Machine-learning estimates for materials that may not exist:

Calculations on PrAlGa4Si2O13 (Imma) with ML-r2SCAN yield an electron effective mass of 0.40 electron masses.